Surrogate-model predictions

We ran surrogate HSE06 on the As_Hf-N_i complex in monoclinic HfO2 in P21/c (remark: shallow levels aren't counted) and found that its E(+3/+2) − E_VBM is 1.65 eV.